These calculated values have been blurred a little, so none is exact

At the approximate HSE06 level, Be on Ga's site next to Ca on Ga's site in wurtzite GaN (P63mc) shows a pair binding energy (> 0 is attractive) for (Be_Ga-Ca_Ga)′ formed from Be_Ga′ + Ca_Ga× of 0.93 eV.